Surrogate-model predictions for known or invented materials.

formula  symmetry  system  theory  remark  result
Ti₂TlGaP₅O₁₉  P2₁/c, no. 14  -  ML-r²SCAN+rVV10 and r²SCAN  -  ν of the strongest IR band 986 cm⁻¹
Mg2GaVN4  Pmn21  -  ML-r²SCAN  -  electron-polaron binding energy Eb 177 meV
Ca3TaF11  P-1  -  ML-r²SCAN+rVV10  -  valence-band separation Ev1 − Ev2 0.04 eV
MgTaRh  I4/mmm  -  ML-r²SCAN  -  Fermi-surface rms average of vF 4.5 ×10⁵ m/s
Pd₃S(001) on Ta(110)  -  -  ML-r²SCAN+rVV10  -  work function of Pd₃S minus that of Ta -0.2 eV
AcMgCoI  R-3m  -  ML-r²SCAN + spin-orbit coupling  -  α (VB spin splitting) 0.000 eV Å
Pt₂RhGe  I4/mcm, no. 140  -  ML-r²SCAN  -  maximum plasma frequency 3.5 eV
YAl₂TeS₇  P1̄, no. 2  -  ML-DD-r²SCANH with spin-orbit coupling  -  DD-r²SCANH Eg(min. direct) − Eg(fundamental) 0.08 eV
Zr5AgAs3  P63/mcm  -  ML-r²SCAN  -  density of states at the Fermi level 0.47 per eV per atom
Ca₃IrGa₃  C2/m, no. 12  -  ML-r²SCAN  -  reflectance (λ = 633 nm) 53 %
rhombohedral MoS₂(0001) on RbLaO₂(0001)  -  -  ML-r²SCAN+rVV10  -  dipole-induced potential shift at the interface 2.9 eV
Sr₈ThAl₂  Immm, no. 71  -  ML-r²SCAN  -  smallest intraband plasma frequency 1.1 eV
Ta3In2Bi2  C2/m  -  ML-r²SCAN+rVV10  -  L* 77
P-3m1 Mg3Sb2(0001) on F-43m InP(100)  -  -  ML-r²SCAN+rVV10 with HSE06 band edges  -  electron barrier from InP into Mg₃Sb₂ -0.2 eV
GeAsSe(001) covered by TlBiS₂(0001)  -  -  ML-r²SCAN+rVV10 with HSE06 band edges  -  electron barrier from GeAsSe into TlBiS₂ -0.3 eV
Bi₂MnScO₆  P1̄, no. 2  -  ML-r²SCAN  -  valence-band separation Ev1 − Ev2 0.34 eV
Mg₂Ti₂Cu₂Te₈MoW  P6₃/mmc, no. 194  -  ML-r²SCAN  -  −ε1/ε2 at 633 nm 0.0
Ni₆IrAg  Cmmm, no. 65  -  ML-r²SCAN  -  mean atomic volume 12 Å³/atom
Sr₅Te₂O₉(O₂)  C2/c, no. 15  (001) slab, from the bulk band edges  ML-HSE  -  electron affinity (EA) 0.5 eV
AlInP₂(100) [zincblende (110)] covered by AgCu₂PS₄(010)  -  -  ML-r²SCAN+rVV10 with HSE06 band edges  -  electron barrier from AlInP₂ into AgCu₂PS₄ 0.2 eV
ZrFeAl  Imma  -  ML-r²SCAN  -  ρλ along the worst axis 20 ×10⁻¹⁶ Ω m²
Ga6Ni9Au5  Pbam  -  ML-r²SCAN  -  elastic tensor component C44 62 GPa
Fr₂Nb₃Br₅O₅F₂  R3̄, no. 148  -  ML-r²SCAN shifted to the HSE06 gap  -  n⊥c (λ = 589 nm) 2.1
Ba₃WN₄  C2/m, no. 12  -  ML-HSE  -  estimated smallest direct gap including spin–orbit coupling (SOC) 2.9 eV
Si₂TeS₃  P222₁, no. 17  -  ML-r²SCAN+rVV10  -  B/G 1.6
non-crystalline Hf₀.₇₃Ga₀.₂₁Ta₀.₀₆O₁.₉₂₅  -  -  ML-r²SCAN+rVV10  a learned potential made the glass  average cation coordination number 6.0
LaPt₃  R3̄m, no. 166  -  ML-r²SCAN  -  B/G 3.1
Pb(111)/MoO₂(100) stack  -  -  ML-r²SCAN+rVV10  this method failed a lab check  contact angle 56 °
Ba₄VW₃F₂₂  P312, no. 149  -  ML-r²SCAN+U  -  effective mass of holes in the c direction 31 m₀
Ca₃MoN₄  Pmn2₁, no. 31  -  ML-r²SCAN  -  estimated smallest direct gap including spin–orbit coupling (SOC) 3.0 eV
C₁₇H₁₀Br₄O₅  C2/c, no. 15  -  ML-r²SCAN+rVV10 shifted to the HSE06 gap  -  direct absorption onset at α = 10 μm⁻¹ 3.8 eV
CoNbCO₅  I4/mmm, no. 139  -  ML-r²SCAN+rVV10  -  mean atomic volume 11 Å³/atom